Estimates, from a fitted model

Columns: ML-estimated energy gap [eV]; ML-estimated elastic modulus E [GPa]; ML-estimated thermal conductivity λ [W/(m K)]; ML-estimated formation enthalpy [eV/atom]; ML-estimated highest zone-center phonon frequency [meV]
Rb₆Dy₂₁O₃₄F is 5.2 150 1.9 -3.58 81
BaYCuS₃ is 2.4 80 1.4 -1.96 37
Ba₂CuSi₃ is 0.35 80 2.2 -0.52 51
LiSn₂BiO₆ is 3.2 170 2.5 -1.80 92
KSbRh2S6 is 1.3 49 2.6 -0.64 48
Cs₂WO₁.₀₅Cl₄.₉₅ is 1.2 17 0.58 -1.84 95
Nd₄AlBi₀.₇₅Sb₀.₂₅Se₉ is 1.5 68 0.56 -1.64 38
Cr₂Fe₄SiI₄O₂₄ is 2.1 67 2.0 -1.25 130
Cl5H2I13Sn4 is 2.0 12 0.58 -0.46 110
AlTe is 2.1 37 7.9 -0.52 51
Co₀.₈Ni₀.₂BiO₃ is 1.8 100 2.2 -1.28 84
CaTl2Cu3O4 is 1.7 59 1.5 -1.15 76
Li₂BrF (Fm3̄m) is 8.2 62 2.1 -2.47 37
MoSe1.59Te0.41 is 1.4 79 17 -0.68 43
NaY₃Si₇Se₁₀S₉ is 2.7 37 1.2 -1.09 74
Cs₄CuSe₃I₁₂ is 1.0 15 0.34 -0.75 27
Na2TeBr6 is 2.3 17 0.50 -1.02 26
Sn₂NiCu₄S₇ is 1.2 72 1.8 -0.44 45
YAl3S6 is 3.2 73 1.7 -1.62 61
VBiSe₁.₉₆S₀.₀₄O₈ is 2.3 76 1.3 -1.40 120
Sr₂NdNbO₆ is 3.9 160 1.8 -3.34 94
Sm0.7La2.3InGe0.5S7 is 2.3 76 0.8 -1.84 48
BaC₂O₅ is 6.7 48 2.1 -2.13 210
Si1.4Ge0.6PNiO6 is 4.3 140 3.8 -2.37 150